Estimated by a model fitted to DFT

Task: estimate the estimated HSE06 result for Al_i in charge state +1 in InGaAs2 (ordered zinc-blende).
Answer: migration barrier 0.94 eV

Q: What does estimated HSE06 give for an interstitial F atom next to substitutional Ag on the Al site in alpha-Al2O3 in R-3c?
A: The binding energy (positive if they attract) (Ag_Al(+1) + F_i(+1) → Ag_Al–F_i(+2)) is 0.37 eV.

Task: estimate the ML-r2SCAN result for migration of interstitial As in Y3Al5O12 in Ia-3d (garnet, charge -1).
Answer: energy barrier for diffusion (excluding formation) 0.71 eV

Q: What does ML-predicted r2SCAN meta-GGA give for vanadium hopping between interstitial positions in zinc-blende GaAs in F-43m (+3 charge state)?
A: The migration barrier is 1.3 eV.

Task: estimate the ML-estimated r2SCAN result for S_N–V_N pair in the +4 charge state in wurtzite AlN.
Answer: migration barrier 2.96 eV

Task: estimate the ML-estimated r2SCAN result for Sn hopping via vacancies in Si in Fd-3m (diamond-cubic, on Si's site, paired with a vacancy of Si, charge -2).
Answer: hopping barrier for long-range diffusion 1.54 eV

Task: estimate the ML-HSE06 result for substitutional N on the Si sublattice next to P substituting for Si in 4H-SiC (remark: shallow levels aren't counted).
Answer: ε(+2/+1) referenced to the valence band edge 1.31 eV

Q: What does ML-predicted HSE06 give for a nearest-neighbor pair of a N atom at an interstitial site and Cu substituting for Al in B3 AlAs (remark: shallow levels aren't counted)?
A: The location of ε(-2/-3) above the valence band edge is 1.94 eV.

Task: estimate the surrogate HSE06 result for C on O's site next to Nb on Hf's site in ferroelectric orthorhombic HfO2.
Answer: neutral complex dissociation energy 2.04 eV

Task: estimate the estimated HSE06 result for a Hf atom occupying a Ga site paired with Hf substituting for Ga in wurtzite GaN (remark: shallow levels aren't counted).
Answer: thermodynamic +2/+1 level above the valence band 2.99 eV

Task: estimate the ML-predicted HSE06 result for interstitial H beside a Hf atom occupying a Cu site in cuprite Cu2O.
Answer: E_B (neutral) 1.33 eV

Task: estimate the ML-predicted HSE06 result for N substituting for O next to N in place of one O atom in rutile SnO2.
Answer: Fermi-level-dependent binding energy at the valence band's top -0.19 eV